At the ML-r²SCAN+rVV10 level, RuAl(110) on TiC(110) (rock salt structure) (remark: this method failed a lab check) shows an interfacial work of separation of 4.65 J/m^2.
At the ML-r²SCAN+rVV10 level, R-3m PdCoO2(01-12) on R-3c AlF3(0001), fit 2 (remark: this method failed a lab check) shows an interfacial work of separation of 0.88 J/m^2.
According to ML-r²SCAN with HSE06 band edges, the ScAl3/ZnO(000-1) interface (remark: this method failed a lab check) has an electron injection barrier of -0.13 eV.
At the ML-HSE06 level, the (130) surface plane of Ca4GeS5 (space group I4, No. 79) (from the bulk band edges) shows an IP of 5.00 eV.
At the ML-r²SCAN level, YIn2N3 (space group Pnna, No. 52) shows an ε_∞ (r2SCAN) of 7.12.
At the ML-r²SCAN+rVV10 level, double-layer NiVSe4 (remark: this method failed a lab check) shows a work of adhesion of 0.389 J/m^2.
At the ML-HSE06 level, Co on Al's site in Al2MoO5 (space group P-1) (remark: further charges may be stable) shows an E(-1/0) - E_VBM of 0.73 eV.
According to ML-HSE06, RbLiHo2O4 (space group R3m) has a static relative permittivity of 14.9.